## Al0.3125Ga0.6875As0.125Sb0.875/Al0.4375Ga0.5625Sb on GaSb(110)
ML-HSE06+SOC results
remark: this method failed a lab check
conduction-band offset (Al₀.₄₃₇₅Ga₀.₅₆₂₅Sb minus Al₀.₃₁₂₅Ga₀.₆₈₇₅As₀.₁₂₅Sb₀.₈₇₅): 0.26 eV

## In₀.₀₆₂₅Al₀.₄₃₇₅Ga₀.₅N/In₀.₁₂₅Al₀.₃₇₅Ga₀.₅N heterojunction on In₀.₁₂₅Ga₀.₈₇₅N(0001)
ML-HSE06+SOC results
remark: this method failed a lab check
conduction-band offset (In₀.₁₂₅Al₀.₃₇₅Ga₀.₅N minus In₀.₀₆₂₅Al₀.₄₃₇₅Ga₀.₅N): -0.23 eV

## gallium antimonide/In₀.₉₃₇₅Al₀.₀₆₂₅As₀.₈₇₅Sb₀.₁₂₅ heterojunction on InAs(001)
ML-HSE06+SOC results
remark: this method failed a lab check
conduction-band offset (In₀.₉₃₇₅Al₀.₀₆₂₅As₀.₈₇₅Sb₀.₁₂₅ minus GaSb): -0.83 eV

## In₀.₆₈₇₅Al₀.₃₁₂₅P/InAs₀.₁₂₅P₀.₅₆₂₅Sb₀.₃₁₂₅ heterojunction on InAs(001)
ML-HSE06+SOC results
remark: this method failed a lab check
conduction-band offset (InAs₀.₁₂₅P₀.₅₆₂₅Sb₀.₃₁₂₅ minus In₀.₆₈₇₅Al₀.₃₁₂₅P): -0.43 eV

## aluminum phosphide/In₀.₅Ga₀.₅P heterojunction on GaAs(001)
ML-HSE06+SOC results
remark: this method failed a lab check
conduction-band offset (In₀.₅Ga₀.₅P minus AlP): 0.47 eV

## InAs₀.₁₈₇₅P₀.₈₁₂₅/In₀.₂₅Al₀.₇₅Sb heterojunction on InAs(001)
ML-HSE06+SOC results
remark: this method failed a lab check
conduction-band offset (In₀.₂₅Al₀.₇₅Sb minus InAs₀.₁₈₇₅P₀.₈₁₂₅): 0.99 eV

## Zn₀.₅Mg₀.₅S₀.₁₂₅Se₀.₈₇₅/Si₀.₅₆₂₅Ge₀.₄₃₇₅ heterojunction on In₀.₁₈₇₅Al₀.₈₁₂₅P(001)
ML-HSE06+SOC results
remark: this method failed a lab check
conduction-band offset (Si₀.₅₆₂₅Ge₀.₄₃₇₅ minus Zn₀.₅Mg₀.₅S₀.₁₂₅Se₀.₈₇₅): -0.23 eV

## In₀.₃₇₅Al₀.₆₂₅P/Al₀.₃₁₂₅Ga₀.₆₈₇₅As₀.₅P₀.₅ heterojunction on In₀.₁₂₅Ga₀.₈₇₅As(001)
ML-HSE06+SOC results
remark: this method failed a lab check
conduction-band offset (Al₀.₃₁₂₅Ga₀.₆₈₇₅As₀.₅P₀.₅ minus In₀.₃₇₅Al₀.₆₂₅P): 0.14 eV

## In₀.₆₈₇₅Ga₀.₃₁₂₅As₀.₇₅Sb₀.₂₅/Zn₀.₂₅Mg₀.₇₅Se₀.₇₅Te₀.₂₅ heterojunction on InP(001)
ML-HSE06+SOC results
remark: this method failed a lab check
conduction-band offset (Zn₀.₂₅Mg₀.₇₅Se₀.₇₅Te₀.₂₅ minus In₀.₆₈₇₅Ga₀.₃₁₂₅As₀.₇₅Sb₀.₂₅): 0.97 eV

## In0.5625Al0.4375As0.375P0.625/In0.5625Ga0.4375As0.8125P0.1875 on GaAs(001)
ML-HSE06+SOC results
remark: this method failed a lab check
conduction-band offset (In₀.₅₆₂₅Ga₀.₄₃₇₅As₀.₈₁₂₅P₀.₁₈₇₅ minus In₀.₅₆₂₅Al₀.₄₃₇₅As₀.₃₇₅P₀.₆₂₅): -0.57 eV

## GaAs₀.₁₂₅P₀.₈₇₅/In₀.₀₆₂₅Ga₀.₉₃₇₅P₀.₆₈₇₅Sb₀.₃₁₂₅ heterojunction on InP(001)
ML-HSE06+SOC results
remark: this method failed a lab check
conduction-band offset (In₀.₀₆₂₅Ga₀.₉₃₇₅P₀.₆₈₇₅Sb₀.₃₁₂₅ minus GaAs₀.₁₂₅P₀.₈₇₅): 0.24 eV

## In₀.₁₂₅Al₀.₈₁₂₅Ga₀.₀₆₂₅As/In₀.₁₂₅Al₀.₃₁₂₅Ga₀.₅₆₂₅As₀.₆₂₅P₀.₃₇₅ heterojunction on GaAs(001)
ML-HSE06+SOC results
remark: this method failed a lab check
conduction-band offset (In₀.₁₂₅Al₀.₃₁₂₅Ga₀.₅₆₂₅As₀.₆₂₅P₀.₃₇₅ minus In₀.₁₂₅Al₀.₈₁₂₅Ga₀.₀₆₂₅As): 0.14 eV